Rough figures, taken from calculations and perturbed at random

When Si at the Hf position paired with Ba at the Hf position (SiHf–BaHf) in monoclinic HfO$_{2}$ (P2$_{1}$/c, #14) is calculated with approximate HSE06 (remark: the host may rearrange around Ba_Hf–Si_Hf(+1); a lower state of Ba_Hf–Si_Hf(+1) may be missing; the host may rearrange around Ba_Hf(+1); a lower state of Ba_Hf(+1) may be missing), the binding energy (positive if they attract) (Ba_Hf(+1) + Si_Hf(0) → Ba_Hf–Si_Hf(+1)) is 2.1 eV.
We ran approximate HSE06 on Sc at the Si position paired with B at the C position (ScSi–BC) in 4H-SiC (remark: B_C–Sc_Si can rearrange into a lower defect) and found that its transition level above valence band (-1/-2) is 2.46 eV.